Approximate values from a learned model for possibly hypothetical materials (not calculations):

According to ML-r2SCAN, CaSr₈Ag₄ [I4/mmm, No. 139] has a R at λ = 450 nm of 60 %.
At the ML-r2SCAN level, Ru3Pt2Sn4 [C2/m] shows a R at λ = 450 nm of 45 %.
At the ML-r2SCAN+rVV10 level, Sr₂InAs₂ [C2/m, No. 12] shows a R at λ = 450 nm of 39 %.
At the ML-r2SCAN level, ZrZnPt₄Au [Pmmm, No. 47] shows a R at λ = 450 nm of 58 %.
At the ML-r2SCAN level, BaLaRh2Pt6B2 [P6/mmm] shows a R at λ = 450 nm of 52 %.
According to ML-r2SCAN, YCr₃Si₂ [P6₃/mmc, No. 194] has a R at λ = 450 nm of 47 %.
At the ML-r2SCAN level, CaPt₂Sn₂ [P2₁/m, No. 11] shows a R at λ = 450 nm of 50 %.
At the ML-r2SCAN level, Zr₂Ni₃Zn [P4mm, No. 99] shows a R at λ = 450 nm of 53 %.